# ML estimates for real and hypothetical materials (not simulated directly)

| crystal | symmetry | method | predicted band gap [eV] |
|---|---|---|---|
| LaAuN$_{2}$ | No. 194 | ML-HSE06 hybrid DFT | 1.88 |
| PtO(SO$_{4}$) | No. 2 | ML-HSE06 hybrid DFT | 2.07 |
| BGSe (BaGa$_{4}$Se$_{7}$) | No. 31 | ML-HSE06 hybrid DFT | 2.70 |
| Hf$_{2}$CuAu | No. 99 | ML-HSE06 hybrid DFT | 0.00 |
| GaAs$_{2}$F | No. 63 | ML-HSE06 hybrid DFT | 0.04 |
| Ca$_{3}$La$_{2}$O$_{5}$Br$_{2}$ | No. 139 | ML-HSE06 hybrid DFT | 4.84 |
| CsNbTeO$_{6}$ | No. 149 | ML-HSE06 hybrid DFT | 3.59 |
| TaNiIr | No. 44 | ML-HSE06 hybrid DFT | 0.00 |
| ordered Mg$_{0.5}$Cd$_{0.5}$Te$_{0.5}$Se$_{0.5}$ | No. 148 | ML-HSE06 hybrid DFT | 2.26 |
| Ba3Hf2ZrV4As2O24 | P-3m1 | ML-HSE06 hybrid DFT | 4.64 |
| Sc5HfNi6 | Immm | ML-HSE06 hybrid DFT | 0.00 |
| AgInZrS$_{4}$ | No. 74 | ML-HSE06 hybrid DFT | 1.35 |
| NiBiS₂ | P6̄, hexagonal | ML-HSE06 hybrid DFT | 0.00 |
| CaAgAs | P21/m | ML-HSE06 with spin-orbit coupling | 0.18 |
| C$_{16}$H$_{16}$ClGdO$_{2}$S | No. 2 | ML-HSE06 hybrid DFT | 4.01 |
| Na$_{3}$LiTaSe$_{4}$S$_{2}$ | No. 10 | ML-HSE06 hybrid DFT | 1.22 |
| Cs$_{2}$VSbSe$_{2}$S$_{3}$ | No. 62 | an ML model of an optimally tuned hybrid with spin-orbit coupling | 3.08 |
| Al$_{2}$LiPO$_{6}$ | No. 36 | ML-HSE06 hybrid DFT | 6.82 |
| Ga$_{2}$P$_{3}$O$_{9}$F$_{3}$ | No. 176 | ML-HSE06 hybrid DFT | 7.30 |
| KZnAlAs$_{2}$ | No. 66 | ML-HSE06 hybrid DFT | 1.63 |
| RaSr(O$_{2}$)$_{2}$ | No. 12 | ML-HSE06 hybrid DFT | 4.34 |
| La$_{3}$Bi$_{2}$N | No. 63 | ML-HSE06 with spin-orbit coupling | 0.00 |
| ZnSr$_{4}$O$_{5}$ | No. 156 | ML-DD-r2SCANH with spin-orbit coupling | 4.83 |
| BiAuW$_{2}$O$_{8}$ | No. 12 | ML-HSE06 hybrid DFT | 3.26 |